compound & symmetry & case & theory & remark & formation energy with Fermi level in mid gap [eV] \\
\hline
Mg$_{2}$SiS$_{4}$ & Pnma & H at an interstitial site, under the most favorable growth conditions for the defect & ML-r²SCAN with HSE06 band edges & further charges may be stable & 1.84 \\